| compound | symmetry | case | theory | diffusion energy barrier [eV] |
|---|---|---|---|---|
| palladium oxide (PdO) | P4<sub>2</sub>/m, tetragonal | Pd diffusing interstitially, ion charge: 2, path: the easiest | ML-r2SCAN on a learned potential's paths | 0.50 |
| AgClHgS | Pmma, orthorhombic | migration of the Ag vacancy, ion charge: 1, path: the easiest | ML-r2SCAN+rVV10 on a learned potential's paths | 0.20 |